Machine-learning estimates, not calculations

Compound  Symmetry  Case  Theory  Remark  Transition level above valence band (+3/+1) [eV]
monoclinic hafnium oxide  P21/c  Ni dopant on a Hf site neighboring a N interstitial defect  ML-estimated DFT-HSE06  shallow levels aren't counted  0.79